Rough figures, taken from calculations and perturbed at random

Crystal; Symmetry; System; Functional; Remark; Result
CaF2; Fm-3m; interstitial Sn diffusion, fluorite-type, charge 0; approximate r2SCAN; r2SCAN's barrier changed by -0.34 eV from the smaller supercell to the larger, so it may not be converged in the cell's size; migration barrier (in all three dimensions) 1.3 eV
HfZrO4; -; interstitial Ta atoms with charge +2, ordered ferroelectric, unpaired electrons: 1; approximate r2SCAN; -; migration barrier (along [0 0 1]) 2.82 eV
Y2O3; Ia-3; 0 state of Sn_int, bixbyite; approximate r2SCAN; The lowest form's or the saddle's largest moves, in the smaller cell and then in HSE06, add up to over 0.8 Å, so HSE06's value is less sure; migration barrier (in all three dimensions) 1.43 eV
ZnTe; F-43m; 0 state of the He interstitial, zinc-blende; approximate HSE06; -; kinetic barrier to long-range diffusion (in all three dimensions) 0.18 eV